| Formula | Symmetry | Theory | Vibrational free energy (50 K) [meV/atom] |
|---|---|---|---|
| Nd4Si3S12 | R3c | ML-r2SCAN | 44.0 |